formula & symmetry & functional & bulk modulus B [GPa] \\
\hline
NaLiTe2As2O12 & I-4 & ML-r2SCAN+rVV10 & 100 \\
triclinic Zn4Ca2Sr3O9 & No. 1 & ML-r2SCAN & 100 \\
trigonal Sn2Ni2Mn & No. 164 & ML-r2SCAN & 114 \\
cubic SnTiSc2 & No. 225 & ML-r2SCAN & 79 \\